Approximate values: calculated results with some random noise added.

The change in n-type Schottky barrier height for Al substituting for Si in plane 2 (site 1, 4 Si neighbors) at the a-Zr0.50Si0.50/Si interface, sample 1, according to approximate r2SCAN (VASP, relaxed), is about 0.1 eV.
The approximate HSE06 + spin-orbit coupling E_c(second layer) - E_c(first layer) for In0.1875Ga0.8125As/In0.3125Al0.6875As on AlAs(110) is 0.2 eV.
The predicted ΔE_m ([1 2 -1] direction) for manganese diffusing interstitially in rhombohedral LAO (No. 167, charge state 0, unpaired electrons: 1), using approximate r²SCAN, is 2.6 eV.
The approximate r²SCAN result for the three-dimensional migration energy of gold diffusing interstitially in zinc-blende gallium arsenide (No. 216, charge state +1) is about 0.24 eV.
The approximate r2SCAN+rVV10 with HSE06 band edges number for the E_c(top layer) - E_c(bottom layer) of 1L-In2Se3-oct/1L-GeSe (remark: unreliable, as it has next to no gap) is about -1.8 eV.
The approximate r²SCAN E(dopant in Al0.5Ga0.5As) − E(dopant in GaAs) for Bi incorporated on the As sublattice at the Al0.5Ga0.5As-on-GaAs(001) interface (1.56×10¹⁴ per cm²) is about 0.23 eV.
Applied to tungsten diffusing interstitially in polar orthorhombic hafnia (No. 29, charge state +2), approximate r²SCAN gives the E_m in the (0 1 0) plane (upper bound) as 3.34 eV.
In approximate r2SCAN (Ansatz, unrelaxed), the energy change on segregation from the bulk associated with Se_Si in the film at the a-Ti0.50Si0.50/Si interface (sample 18, site 3, neighbors: 2 Ti, 3 Si) is -1.70 eV.
System: the cubic Co2MnSi(110)/hexagonal MnSb(10-10) interface; functional: approximate r2SCAN+rVV10; work of separation W_sep: 2.68 J/m2.
Approximate r²SCAN predicts the metastable (4−/3−) level relative to the valence band maximum for a strontium-for-zirconium substitution next to a strontium-for-zirconium substitution (SrZr–SrZr) in baddeleyite (zirconium dioxide) to be about 0.7 eV.
This section concerns a Σ11(113) grain boundary in Ir with C at interstitial site 1 (2-fold supercell), whose mean segregation energy ΔE_seg per point defect in approximate r2SCAN (VASP, on a learned potential's structure, mesh ang: 32) is about -0.82 eV.
